* zircon-type VEuO4: ML-r2SCAN ε(0) 12.9
* ZnRbBrF2 (Pnma, #62): ML-r2SCAN shear modulus 16.7 GPa